Within ML-r²SCAN, La3Zr3Sb4 in I-43d is found to have a G of 39.0 GPa.